Neural-network predictions for known or invented materials

| formula | space group | system | method | migration barrier [eV] |
|---|---|---|---|---|
| CaY2Te4 | P2/m | tellurium vacancy hopping, ion charge: -2, path: the easiest | ML-r2SCAN+rVV10 on a learned potential's paths | 1.59 |